Predictions of a model fitted to DFT (not calculations).

| Formula | Symmetry | Method | Permittivity at 633 nm (ε1) |
|---|---|---|---|
| TaLaAuIr | F-43m, no. 216 | ML-r2SCAN | -2.2 |
| InLaMg2Ge2 | P-3m1, no. 164 | ML-r2SCAN | 3.0 |
| Zr2ScMn3Zn2 | Cm, no. 8 | ML-r2SCAN | -0.9 |
| Ba2La4V3O2 | I4/mmm, no. 139 | ML-r2SCAN+rVV10 | -1.3 |
| CaRhS3 | Cmmm | ML-r2SCAN | 7.4 |
| Ba3In | P63/m, no. 176 | ML-r2SCAN | -3.0 |
| ZnCu8BAs | Fm-3m, no. 225 | ML-r2SCAN | -9.5 |
| PuPr3Mg4 | Pmmm, no. 47 | ML-r2SCAN | -4.3 |
| Zn2RhPtNi2 | P-6m2 | ML-r2SCAN | -7.0 |
| Sr2AlGaSi3Pt3 | C2/m, no. 12 | ML-r2SCAN | -3.9 |
| Cu3Tc6Ag4Pt8Rh11 | P1, no. 1 | ML-r2SCAN | -18.1 |
| Hf2Ni21B6 | Fm-3m | ML-r2SCAN | -1.6 |
| Zr8Al2InMoPd4 | R-3m, no. 166 | ML-r2SCAN | 1.4 |
| ScCu3Si2 | C2/m, no. 12 | ML-r2SCAN | 1.0 |
| Y2TiAlN | P4/mmm | ML-r2SCAN | 6.7 |
| ZrW2BC | Cmmm, no. 65 | ML-r2SCAN | 4.9 |